Calculated results with some random noise added

Al substituting for Si with Bi at a site normally held by Si as its nearest neighbour in diamond cubic Si in Fd-3m was studied in approximate HSE06, where its energy gain upon Al_Si(-1) + Bi_Si(+1) → Al_Si–Bi_Si(0) equals 0.41 eV.
Within approximate HSE06, the nearest-neighbour pair of the Al-on-Ga substitution and an extra N atom between lattice sites in hexagonal GaN is found to have a binding energy (positive if they attract) (Al_Ga(0) + N_i(+2) → Al_Ga–N_i(+2)) of -0.24 eV.
Within approximate HSE06, the Al_Hf-N_O complex in monoclinic HfO2 in P21/c is found to have a stabilization energy of the pair in Al_Hf(-1) + N_O(-1) → Al_Hf–N_O(-2) of -0.49 eV.